Surrogate-model predictions

Q: What does ML-estimated r2SCAN+rVV10 give for Sr₄P₂O(001) (I4/mmm) covered by Co₂Si(001) (Pnma) (remark: this method failed a lab check: work of separation)?
A: The work of separation (WoS) is 1.7 J m⁻².

Q: What does ML-estimated r2SCAN+rVV10 give for the interface between Pt(111) and anti-anatase-type Mo₂N(101) (remark: this method has passed no lab check, and failed one on pairs that react)?
A: The interfacial cleavage energy is 4 J m⁻².

Task: estimate the ML-estimated r2SCAN+rVV10 result for I4/mcm Pt3Ge(101) on Fm-3m Ag(100).
Answer: work of separation (WoS) 2.6 J m⁻²

Task: estimate the ML-estimated r2SCAN+rVV10 result for Zr₂InN(0001) (P6₃/mmc) covered by LaPb₃(110) (Pm-3m).
Answer: work of separation (WoS) 2.5 J m⁻²

Q: What does ML-estimated r2SCAN+rVV10 give for Lu₂SiO₅(20-1) (C2/c) covered by W(110) (Im-3m) (remark: this method failed a lab check: work of separation)?
A: The work of separation (WoS) is 1.8 J m⁻².

Q: What does ML-estimated r2SCAN+rVV10 give for Na(110) on Mo2C(110) (ζ-Fe2N structure) (remark: this method has passed no lab check, and failed one on pairs that react)?
A: The interfacial cleavage energy is 1.4 J m⁻².

Task: estimate the ML-estimated r2SCAN+rVV10 result for the interface between Pt(001) and fluorite-type BaF₂(111) (remark: this method failed a lab check: a work of adhesion's change between two substrates).
Answer: interfacial cleavage energy 0.6 J m⁻²

Task: estimate the ML-estimated r2SCAN+rVV10 result for P3121 Te(10-10) on R-3m CuCrO2(1-102).
Answer: work of separation (WoS) 0.6 J m⁻²

Task: estimate the ML-estimated r2SCAN+rVV10 result for Im-3m Fe(110) on P-3m1 BaMg2P2(10-11) (remark: this method failed a lab check: work of separation).
Answer: work of separation (WoS) 1.6 J m⁻²

Task: estimate the ML-estimated r2SCAN+rVV10 result for Bi₂O₃(10-1) (P2₁/c) covered by Mo(110) (Im-3m) (remark: this method failed a lab check: work of separation).
Answer: work of separation (WoS) 1.2 J m⁻²

Task: estimate the ML-estimated r2SCAN+rVV10 result for TaS₂(0001) (P6₃/mmc) covered by Ti(10-10) (P6₃/mmc).
Answer: work of separation (WoS) 3.3 J m⁻²

Q: What does ML-estimated r2SCAN+rVV10 give for ZrOS(100) (P2₁3) covered by ThGe(100) (Fm-3m) (remark: this method failed a lab check: work of separation)?
A: The work of separation (WoS) is 1.4 J m⁻².

Q: What does ML-estimated r2SCAN+rVV10 give for KNdS₂(10-14) (R-3m) covered by Dy(0001) (P6₃/mmc) (remark: this method failed a lab check: work of separation)?
A: The work of separation (WoS) is 1.3 J m⁻².

Task: estimate the ML-estimated r2SCAN+rVV10 result for BaAu₂O₄(112) (I4₁/a) covered by BAsO₄(100) (I-4).
Answer: work of separation (WoS) 1.6 J m⁻²

Q: What does ML-estimated r2SCAN+rVV10 give for GaN(11-20) (P6₃mc) covered by MgIn₂S₄(100) (Fd-3m)?
A: The work of separation (WoS) is 0.9 J m⁻².

Task: estimate the ML-estimated r2SCAN+rVV10 result for Na(100) (Im-3m) covered by ZrRh₃(100) (Pm-3m).
Answer: work of separation (WoS) 1.6 J m⁻²